Surrogate-model predictions

crystal	symmetry	system	functional	remark	result
monoclinic HfO2	P21/c	La on Hf's site next to interstitial Co	ML-estimated HSE06	shallow levels aren't counted	(+2/+3) triple donor level above the valence band 0.16 eV
4H-SiC	-	Sn_C–B_Si complex	surrogate HSE06	-	binding energy for (B_Si–Sn_C)′ formed from B_Si′ + Sn_C^× (positive = bound) 1.32 eV